Neural-network predictions.

We ran ML-r2SCAN+rVV10 and r2SCAN on Sr₂TeSe₅ in Cm and found that its highest longitudinal piezoelectric charge constant d is 6.9 pC/N. We ran ML-r2SCAN on In₆CrO₁₂ in R-3 (T = 300 K) and found that its upper cut-off frequency enclosing 90% of the integrated spectral thermal conductivity κ(ω) is 216 cm^-1. When Zr2PdCu in P21/m is calculated with ML-r2SCAN, the ε2 at 0.75 eV excluding the intraband (Drude) term is 57. When KTl2ZnF5 in Immm is calculated with ML-r2SCAN, the conduction-band effective mass along c is 1.11 m_e. When LiY₇SiS₁₃ in P2₁ is calculated with ML-HSE06, the refractive index anisotropy (Δn) is 0.016. We ran ML-r2SCAN on HfZr₇Zn₁₈CuAg₃ in P6/mmm and found that its resistivity–mean free path product (ρλ) is 21.2 ×10⁻¹⁶ Ω m². When TlNiPdCl₅ in Imma is calculated with ML-r2SCAN+U, the electron density-of-states effective mass is 3.1 m_e. We ran ML-r2SCAN+rVV10 on P-3m1 PtSe2(0001) on P-31c Ti6O(0001) and found that its V_CPD is 0.28 eV. We ran ML-r2SCAN on CaScB₁₂ in Pnma and found that its ε′(633 nm) is 8.3. When SrMn₃(SbNi₄)₃ in Imma is calculated with ML-r2SCAN+U, the vibrational free energy F_vib at T = 50 K is 31.1 meV per atom. When RbLi2AsSe4 in I-42m is calculated with ML-r2SCAN+SOC, the spin-orbit-induced spin splitting in the conduction band is 0.0 meV. When CsMg₂SiPO₇ in Cmce is calculated with ML-r2SCAN, the gravimetric heat capacity at constant volume (298 K) is 0.569 kJ/(kg K).